{"compound": "hexagonal Ba3RhN3", "space_group": "P63/m", "method": "ML-r2SCAN", "plasma energy [eV]": 1.59}
{"compound": "amorphous Sb82Ga11W7 oxide", "method": "ML-r2SCAN+rVV10", "remark": "a learned potential made the glass", "mass density (ρ) [g/cm³]": 5.76}
{"compound": "tetragonal Ga3AlP4", "space_group": "I-42m", "system": "copper incorporated on the aluminum sublattice", "method": "an ML model of the study of a defect (r2SCAN, against HSE06's band edges, with one trapped carrier's self-interaction removed)", "remark": "further charges may be stable", "E_f(defect) at E_F = (E_V + E_C)/2 for the most favorable chemical potentials [eV]": 0.98}
{"compound": "monoclinic La5PdPtAu", "space_group": "C2/m", "method": "ML-r2SCAN", "plasma energy [eV]": 2.44}
{"compound": "monoclinic Zn2Ni9O13", "space_group": "C2/m", "method": "ML-PBEsol", "K_0 [GPa]": 195}
{"compound": "Sr3CaP4", "space_group": "P-62m", "method": "ML-HSE06", "electronic contribution to the dielectric constant": 6.66}
{"compound": "monoclinic Tc4Os3Al", "space_group": "P2/m", "method": "ML-PBEsol", "intrinsic resistivity at 300 K [μΩ cm]": 19.9}
{"compound": "MnGaCuSiS6", "space_group": "C2/c", "method": "ML-r2SCAN", "G-modulus [GPa]": 23.4}